Surrogate-model predictions

According to surrogate HSE06, the Co_i defect directly beside a single W atom replacing Ga in α-GaN (remark: shallow levels aren't counted) has a E(+5/+4) − E_VBM of 0.34 eV.
At the ML-estimated HSE06 level, P replacing a C atom beside Au replacing a C atom in 4H-SiC (remark: shallow levels aren't counted) shows a position of the +1/0 level above the VBM of 1.17 eV.
According to estimated HSE06, C substituting for Se immediately neighbouring the Cd-on-W substitution in 2H-WSe2 [P63/mmc] (remark: shallow levels aren't counted) has a transition level above valence band (0/-1) of 0.53 eV.
According to ML-HSE06, Zr substituting for Al adjacent to a single Na interstitial in α-Al2O3 [R-3c] (remark: shallow levels aren't counted) has a transition level above valence band (+2/+1) of 5.56 eV.
At the surrogate HSE06 level, a defect pair of interstitial vanadium and interstitial O in monoclinic hafnium(IV) oxide [P21/c] (remark: shallow levels aren't counted) shows a trap level Et − Ev (3+/+) of 1.52 eV.
According to ML-HSE06, a complex of substitutional As on the In site and O at an interstitial site at nearest-neighbour separation in bixbyite In2O3 [Ia-3] (remark: shallow levels aren't counted) has a ε(+2/0) above the valence band maximum of 1.64 eV.
At the ML-HSE06 level, substitutional Ti on the Mo site paired with one Sc atom in place of a host Mo atom at nearest-neighbour distance in molybdenite (MoS2) [P63/mmc] (remark: shallow levels aren't counted) shows a -1/-2 level, VBM-referenced of 0.5 eV.
At the ML-predicted HSE06 level, B on Sc's site next to Sc on O's site in bixbyite Sc2O3 (remark: shallow levels aren't counted) shows a +3/+1 thermodynamic level (from VBM) of 3.46 eV.